Values estimated by a neural network for possibly hypothetical materials (not simulated directly):

a-Ti0.88Si0.06B0.06O0.788N0.788; ML-r2SCAN+rVV10 (remark: a learned potential made the glass); formation energy: -2.3 eV/atom
Pm-3m RbAu(110) on Pnma SrY2O4(001); ML-r2SCAN+rVV10 with HSE06 band edges; valence offset (film less substrate): 2.5 eV
(001) CrNi12Ge3 surface (#123); ML-DFT (PBEsol); work function: 4.7 eV
La2(GeN2)3 (#167), 300 K; ML-DFT (r2SCAN); isotopically pure lattice thermal conductivity: 2.1 W/(m K)